Rough figures, taken from calculations and perturbed at random

Within approximate HSE06, C on Si's site next to O on C's site in 4H-SiC (space group P63mc) is found to have a transition level above valence band (+2/+1) of 1.25 eV.
Substitutional Ti on the Hf site in the first coordination shell of Mg occupying one Hf site in monoclinic HfO2 was studied in approximate HSE06, where its transition level above valence band (0/-2) equals 1.01 eV.
Within approximate HSE06, a vacancy on the N site beside a C atom occupying a N site in c-BN (remark: C_N–v_N can rearrange into a lower defect) is found to have a transition level above valence band (0/-1) of 5.39 eV.
Within approximate HSE06, substitutional Be on the Ga site and Ti at a site normally held by Ga on neighbouring sites in β-Ga2O3 is found to have a position of the +1/0 level above the VBM of 0.3 eV.